According to ML-DFT (r2SCAN), Tl3Sb2WNO9 [R-3m] has an effective electron mass in the c direction of 0.8 m_0. At the ML-DFT (r2SCAN) level, monoclinic Nb2ZrBa2C3O15 [P2_1] shows an effective electron mass in the c direction of 4 m_0. At the ML-r2SCAN+U level, rhombohedral CaCoSi2O6 [R-3] shows an effective electron mass in the c direction of 33 m_0. According to ML-DFT (r2SCAN), KBa2HfTaO7 [P4/nmm] has an effective electron mass in the c direction of 3 m_0. According to ML-r2SCAN+rVV10, rhombohedral SnCaNa2Cl6 [R3] has an effective electron mass in the c direction of 1.4 m_0. According to ML-DFT (r2SCAN), tetragonal Al7Ba6O16F [I-42d] has an effective electron mass in the c direction of 0.5 m_0. According to ML-DFT (r2SCAN), orthorhombic MgSrF4 [Cmcm] has an effective electron mass in the c direction of 0.5 m_0. According to ML-DFT (r2SCAN), La3CoGaS7 [P63] has an effective electron mass in the c direction of 4 m_0. According to ML-DFT (r2SCAN), orthorhombic Sn4RbFr2Br2O2F5 [Cmme] has an effective electron mass in the c direction of 1.3 m_0. According to ML-r2SCAN+U, hexagonal SbMnO3 [P6_3cm] has an effective electron mass in the c direction of 1.6 m_0. According to ML-r2SCAN+U, monoclinic Ni2Tl2KF7 [C2] has an effective electron mass in the c direction of 1.3 m_0. At the ML-DFT (r2SCAN) level, trigonal ordered Rb1.5Na0.5CrO4 [P-3m1] shows an effective electron mass in the c direction of 10 m_0. According to ML-r2SCAN+U+rVV10, orthorhombic HfPNO5 [Pmn2_1] has an effective electron mass in the c direction of 2.6 m_0. At the ML-DFT (r2SCAN) level, orthorhombic ZnCa2AsP [Cmc2_1] shows an effective electron mass in the c direction of 0.7 m_0. According to ML-r2SCAN+rVV10, monoclinic MgCa2Ge9S12 [Pc] has an effective electron mass in the c direction of 0.6 m_0. According to ML-DFT (r2SCAN), triclinic V2La3Li9Si3O20 [P-1] has an effective electron mass in the c direction of 16 m_0. At the ML-DFT (r2SCAN) level, hexagonal GdHTe [P-6m2] shows an effective electron mass in the c direction of 1.3 m_0. At the ML-DFT (r2SCAN) level, orthorhombic AlRbF4 [Pnma] shows an effective electron mass in the c direction of 0.5 m_0. According to ML-r2SCAN+U, orthorhombic CrPbCsF6 [Imma] has an effective electron mass in the c direction of 2.7 m_0. According to ML-r2SCAN+rVV10, monoclinic SnCaLi2Ge2S12 [C2/m] has an effective electron mass in the c direction of 1.1 m_0. According to ML-r2SCAN+rVV10, trigonal Au3CsS2 [P-3m1] has an effective electron mass in the c direction of 0.7 m_0. According to ML-r2SCAN+rVV10, tetragonal SnMnTl2O4 [I-42m] has an effective electron mass in the c direction of 0.4 m_0. According to ML-DFT (r2SCAN), tetragonal CaN2H4 [I4_1/amd] has an effective electron mass in the c direction of 0.5 m_0. According to ML-DFT (r2SCAN), AcBO3 [Pnma] has an effective electron mass in the c direction of 0.6 m_0.